Neural-network predictions for real and hypothetical materials (not simulated directly).

Crystal	Functional	Remark	Electron injection barrier [eV]
monolayer WSSe (S side down) on HfN(100)	ML-r2SCAN+rVV10 with HSE06 band edges	this method failed a lab check	0.37
monolayer SnSe2 on Zn(0001)	ML-r2SCAN+rVV10 with HSE06 band edges	this method failed a lab check	0.05
tantalum diselenide–titanium trisulfide monolayer interface	ML-r2SCAN+rVV10 with HSE06 band edges	this method failed a lab check	0.79
graphite–tin monosulfide monolayer interface	ML-r2SCAN+rVV10 with HSE06 band edges	this method failed a lab check	1.65